Estimated by a model fitted to DFT

With ML-r²SCAN+rVV10, we obtain for Pm-3m TiRu(111)/Fm-3m Ag(110) a work of separation of 2.93 J m⁻².
With ML-r²SCAN+rVV10, we obtain for I4_1/amd Sn(100)/Pm-3m LuPd(110) a work of separation of 2 J m⁻².